| Formula | Symmetry | System | Method | E_f [eV] |
|---|---|---|---|---|
| La2InCrO6 | P21/c | V_O⁰ defect, O-rich | ML-r²SCAN | 5.1 |
| Ba3AgBi2O9 | P-3m1 | V_O⁰ defect, O-rich | ML-r²SCAN | 0.6 |
| Rb2SrSnO4 | I-4 | V_O⁰ defect, O-rich | ML-r²SCAN | 3.6 |
| LaNi2P4 | I4/mmm | V_La⁰ defect, La-rich | ML-r²SCAN | 4.4 |